The numbers that follow are not calculations or measurements: all are machine-learned estimates of what the specified method would give. Some random noise has been added.

Here the interfacial segregation energy for substitutional magnesium on the Si site at an interface site in the TiIr<sub>3</sub>/Si(001) stack (remark: an idealized interface) is given by ML-estimated r2SCAN as -3.06 eV.
The dopant segregation energy (positive if the dopant prefers the semiconductor interior to every interface site) for the ZrSi/Si(110) heterointerface hosting substitutional beryllium on the Si site (remark: an idealized interface), according to ML-estimated r2SCAN, is about -2.2 eV.
ML-estimated r2SCAN solute segregation energy (energy with the dopant at its preferred interface site less that with it in the semiconductor) for substitutional zinc on the Ge site at the Er<sub>5</sub>Si<sub>3</sub>/Ge(001) interface (remark: an idealized interface): about -1.6 eV.
Our ML-estimated r2SCAN estimate of the segregation energy (energy change on moving the dopant from inside the semiconductor to its most stable interface site) for chromium at an interstitial site at the boundary between Si(111) and a film of TiC (remark: an idealized interface) is -2.3 eV.
The best-site segregation energy (interface minus semiconductor interior) obtained with ML-estimated r2SCAN for the vanadium interstitial at an interface site in the Sr (fcc)/SiGe(001) stack (remark: an idealized interface) is -1.83 eV.
